These calculated values have been blurred a little, so none is exact

With approximate HSE06, we obtain for a vacant oxygen site beside a vacant hafnium site in monoclinic HfO2 (remark: v_Hf–v_O(-4) may not be converged) a ε(-3/-4) measured down from the conduction band edge of 0.13 eV.